Output of a DFT surrogate (not calculations)

Q: What does ML-r2SCAN+rVV10 give for TcMoO (technetium molybdenum oxide) (I4/mcm)?
A: The cohesive energy is 6.0 eV/atom.

Task: estimate the ML-r2SCAN+rVV10 shifted to the HSE06 gap result for FrLi$_{2}$P (francium lithium phosphide) (Pmmn).
Answer: direct absorption at 589 nm 5 per μm

Task: estimate the ML-r2SCAN result for MgH$_{4}$Ti$_{4}$Te$_{4}$ (C2/c).
Answer: vibrational free energy (100 K) 76 meV/atom

Q: What does ML-r2SCAN give for Sr2CuZrO5 (Cmc21)?
A: The largest longitudinal g is 72 mV m/N.